Output of a DFT surrogate for materials that may not exist (not calculations):

Cl on O's site in BaWTeO5F2 in P21/c (in the growth that favours it most) was studied in ML-r2SCAN with HSE06 band edges (remark: further charges may be stable), where its formation energy with Fermi level in mid gap equals 1.04 eV.

A Mg_{Cu} center in CuRhO2 in R-3m (in the growth that favours it most) was studied in ML-r2SCAN with HSE06 band edges (remark: further charges may be stable), where its formation energy with Fermi level in mid gap equals 2.39 eV.

Within ML-r2SCAN with HSE06 band edges, Pt on Zn's site in BaY2ZnO5 in Pnma (in the growth that favours it most) (remark: further charges may be stable) is found to have a formation energy with Fermi level in mid gap of 1.35 eV.

Within ML-r2SCAN with HSE06 band edges, a Ba_{Hg} center in HgBeSe2 in I-42d (in the growth that favours it most) (remark: further charges may be stable) is found to have a formation energy with Fermi level in mid gap of 1.80 eV.

A P_{S} center in RuS2 in Pa-3 (in the growth that favours it most) was studied in ML-r2SCAN with HSE06 band edges (remark: further charges may be stable), where its formation energy with Fermi level in mid gap equals 1.13 eV.

Within ML-r2SCAN with HSE06 band edges, a P_{Si} center in ZnBeSi2N4 in I-4 (in the growth that favours it most) (remark: further charges may be stable) is found to have a formation energy with Fermi level in mid gap of -0.09 eV.

Within ML-r2SCAN+rVV10 with HSE06 band edges, a Sn_{Sb} center in BiSb7Te12 in C2/m (in the growth that favours it most) (remark: further charges may be stable) is found to have a formation energy with Fermi level in mid gap of -0.22 eV.

Within ML-r2SCAN+rVV10 with HSE06 band edges, a Hg_{Cd} center in Be2HgCdSe4 in I-42m (in the growth that favours it most) (remark: further charges may be stable) is found to have a formation energy with Fermi level in mid gap of -0.02 eV.

A Be_{Al} center in AlP in F-43m (in the growth that favours it most) was studied in ML-r2SCAN with HSE06 band edges (remark: further charges may be stable), where its formation energy with Fermi level in mid gap equals 0.51 eV.

Within ML-r2SCAN+rVV10 with HSE06 band edges, Sb vacancy in InSbS in C2/m (in the growth that favours it most) (remark: further charges may be stable) is found to have a formation energy with Fermi level in mid gap of 1.44 eV.

Within ML-r2SCAN+rVV10 with HSE06 band edges, N on S's site in AlS in P-6m2 (in the growth that favours it most) (remark: further charges may be stable) is found to have a formation energy with Fermi level in mid gap of 1.60 eV.

Interstitial H in CaSi2O5 in C2/c was studied in an ML model of the study of a defect (r2SCAN, against HSE06's band edges, with one trapped carrier's self-interaction removed) (remark: further charges may be stable), where its defect's formation energy in mid-gap, under the growth that favours it equals 1.55 eV.

Within ML-r2SCAN with HSE06 band edges, a Cl_{i} center in ZnSnO3 in R3c (in the growth that favours it most) (remark: further charges may be stable) is found to have a formation energy with Fermi level in mid gap of 5.58 eV.

Within ML-r2SCAN with HSE06 band edges, a V_{S} center in Mg7Hg4Zn4GeS16 in I-4 (in the growth that favours it most) (remark: further charges may be stable) is found to have a formation energy with Fermi level in mid gap of 1.90 eV.

Within ML-r2SCAN with HSE06 band edges, a H_{i} center in YZn3N3 in P63/mmc (in the growth that favours it most) (remark: further charges may be stable) is found to have a formation energy with Fermi level in mid gap of 0.83 eV.

A Mg_{Al} center in langasite-type Ca3Al3NbSi2O14 (in the growth that favours it most) was studied in ML-r2SCAN with HSE06 band edges (remark: further charges may be stable), where its formation energy with Fermi level in mid gap equals 0.70 eV.

Within ML-r2SCAN with HSE06 band edges, S on Mo's site in Pt31MoS32 in Imm2 (in the growth that favours it most) (remark: further charges may be stable) is found to have a formation energy with Fermi level in mid gap of 1.62 eV.

Within ML-r2SCAN with HSE06 band edges, a Li_{i} center in DyPS4 in I41/acd (in the growth that favours it most) (remark: further charges may be stable) is found to have a formation energy with Fermi level in mid gap of 0.48 eV.

Within an ML model of the study of a defect (r2SCAN, against HSE06's band edges), interstitial H in HfGeO4 in I41/a (remark: further charges may be stable) is found to have a defect's formation energy in mid-gap, under the growth that favours it of 1.33 eV.

Mg vacancy in MgCdSi2P4 in I-4 (in the growth that favours it most) was studied in ML-r2SCAN with HSE06 band edges (remark: further charges may be stable), where its formation energy with Fermi level in mid gap equals 2.05 eV.

An O_{i} center in MgTa2N3 in P63/mcm was studied in an ML model of the study of a defect (r2SCAN, against HSE06's band edges) (remark: further charges may be stable), where its defect's formation energy in mid-gap, under the growth that favours it equals 5.49 eV.

A P_{Si} center in Ga2SiSe in I-42d (in the growth that favours it most) was studied in ML-r2SCAN with HSE06 band edges (remark: further charges may be stable), where its formation energy with Fermi level in mid gap equals 0.69 eV.

A F_{Se} center in ullmannite-type BiIrSe (in the growth that favours it most) was studied in ML-r2SCAN with HSE06 band edges (remark: further charges may be stable), where its formation energy with Fermi level in mid gap equals 2.04 eV.

Within ML-r2SCAN with HSE06 band edges, an Al_{Ge} center in Ru2Ge3 in Pbcn (in the growth that favours it most) (remark: further charges may be stable) is found to have a formation energy with Fermi level in mid gap of -0.08 eV.

Within an ML model of the study of a defect (r2SCAN+rVV10, against HSE06's band edges, with one trapped carrier's self-interaction removed), an Ag_{Mg} center in MgTe in P63/mmc (remark: further charges may be stable) is found to have a defect's formation energy in mid-gap, under the growth that favours it of 0.46 eV.

Within an ML model of the study of a defect (r2SCAN, against HSE06's band edges), a Na_{i} center in ferroelectric orthorhombic ZrO2 (remark: further charges may be stable) is found to have a defect's formation energy in mid-gap, under the growth that favours it of 2.03 eV.

Within ML-r2SCAN+rVV10 with HSE06 band edges, a V_{Zn} center in HgZn3Te4 in P-43m (in the growth that favours it most) (remark: further charges may be stable) is found to have a formation energy with Fermi level in mid gap of 0.49 eV.

Within ML-r2SCAN with HSE06 band edges, a H_{i} center in FrSnSe2S in P-1 (in the growth that favours it most) (remark: further charges may be stable) is found to have a formation energy with Fermi level in mid gap of 0.97 eV.

A H_{i} center in BaSn2S3 in P21/m was studied in an ML model of the study of a defect (r2SCAN+rVV10, against HSE06's band edges) (remark: further charges may be stable), where its defect's formation energy in mid-gap, under the growth that favours it equals 1.43 eV.

Within ML-r2SCAN+rVV10 with HSE06 band edges, an O_{As} center in Sr3AlAs3 in Cmce (in the growth that favours it most) (remark: further charges may be stable) is found to have a formation energy with Fermi level in mid gap of 1.16 eV.

Within ML-r2SCAN+rVV10 with HSE06 band edges, a Se_{S} center in Cu2Al2Te3S in C2 (in the growth that favours it most) (remark: further charges may be stable) is found to have a formation energy with Fermi level in mid gap of -0.01 eV.

N on S's site in LaCuS2 in P21/c (in the growth that favours it most) was studied in ML-r2SCAN with HSE06 band edges (remark: further charges may be stable), where its formation energy with Fermi level in mid gap equals 2.68 eV.